Machine-learning estimates, not calculations

{"formula": "Hf0.5Zr0.5O2 in hafnia's polar orthorhombic form, with Hf and Zr in alternate (001) planes", "case": "F on O's site next to Zn on Zr's site", "xc": "estimated HSE06", "binding energy (positive if they attract) (between neutral defects) [eV]": 4.83}